A fitted model's guesses for possibly hypothetical materials (not first-principles results).

Compound, Space group, System, Theory, Remark, Result
Ga₂AlAsTe₃, "Cm, #8", -, ML-r2SCAN, -, formation energy -0.44 eV/atom
YCu₂ deposited on Ge (111), -, -, ML-r2SCAN with HSE06 band edges, this method failed a lab check, Schottky barrier to the conduction band 0.35 eV
1L HfS₂ in contact with Ni (100), -, -, ML-r2SCAN+rVV10 with HSE06 band edges, this method failed a lab check, Schottky barrier to the conduction band 0.43 eV
Y3Sn4, Cmcm, "neutral Y vacancy, Y-rich", ML-r2SCAN, -, defect formation energy 2.90 eV
BiMoO₃, "Fd3̄m, #227", -, ML-PBEsol, -, bulk modulus 167 GPa
film of hexagonal Tm (101̄0) on tetragonal MgF₂ (110), -, -, ML-r2SCAN+rVV10 with HSE06 band edges, this method failed a lab check; 4f levels left out, Schottky barrier to the conduction band 1.85 eV
amorphous Ge₁₄Se₇₇Te₉, -, -, ML-r2SCAN+D3, a learned potential made the glass, energy of formation per atom -0.03 eV/atom
half-Heusler HoNiSb (110)/cubic Ge (110) heterointerface, -, -, ML-r2SCAN+rVV10 with HSE06 band edges, 4f levels left out, valence band discontinuity ΔEv (positive if higher in HoNiSb) -0.21 eV
LaNbO₄ (lanthanum niobate), "C2/c, #15", "Nb-on-La antisite defect, in the growth limit that most favours this defect", ML-r2SCAN with HSE06 band edges, further charges may be stable, defect formation enthalpy with the Fermi energy at midgap 0.36 eV
SiS₂ (silicon disulfide), "Ibam, #72", Li-on-Si substitution, ML-r2SCAN+rVV10 with HSE06 band edges, further charges may be stable, (0/−1) charge transition level above the VBM 1.42 eV
crystalline Mo3Pd on amorphous HfSiO4, -, -, ML-r2SCAN, a learned potential made the glass, work of separation W_sep without relaxation 1.58 J m⁻²
MnSi deposited on InAlAs₂ (110), -, -, ML-r2SCAN, -, interfacial energy γ 2.17 J m⁻²
Y₂CdSe₄, "C2/m, #12", -, ML-r2SCAN+rVV10, -, bulk modulus 51.2 GPa
LuScSbP, "R3m, #160", -, ML-r2SCAN+rVV10, -, modulus of elasticity in shear 51 GPa
Im-3m Nb(110) on Pmn21 Te2SO7(010), -, -, ML-r2SCAN+rVV10 with HSE06 band edges, this method failed a lab check, Schottky barrier to the conduction band 2.34 eV
K₂Li₂CeO₄, "P1̄, #2", temperature: 300, ML-r2SCAN, -, r2SCAN-BTE orientationally averaged lattice thermal conductivity at room temperature in the isotopically pure limit 2.28 W/mK
I4/m Hf5Te4(100) on Fm-3m CaO(100), -, -, ML-r2SCAN+rVV10 with HSE06 band edges, this method failed a lab check, Schottky barrier to the conduction band 1.67 eV
MgRuPdSb(1 1 4) slab, "P4/nmm, #129", -, an ML model of the study of adsorption in HSE06+D4 (starting from r2SCAN's structures), -, adsorption energy of chlorine from HSE06 with the D4 dispersion correction -1.59 eV
LaTaO4, P21/c, "F on O's site, in the growth that favours it most", ML-r2SCAN with HSE06 band edges, further charges may be stable, defect formation enthalpy with the Fermi energy at midgap -1.27 eV
Sr(HSeO3)2, P-1, -, ML-r2SCAN and r2SCAN+rVV10, -, high-frequency dielectric constant 2.94
monolayer BiOI on Ag(100), -, -, ML-r2SCAN+rVV10, -, ideal work of separation (unrelaxed) 0.50 J m⁻²
Co₂H, "P3̄m1, #164", -, ML-HSE06, -, estimated band gap Eg 0.00 eV
K₃TaSnTeSe₅(0001) slab, "R3m, #160", -, ML-r2SCAN+rVV10, -, γ_surf 0.27 J m⁻²
ordered Cs₀.₃₇₅Rb₂.₆₂₅Ga₃Sb₂, "R3̄m, #166", -, ML-r2SCAN and r2SCAN+rVV10, -, static dielectric constant ε0 12.0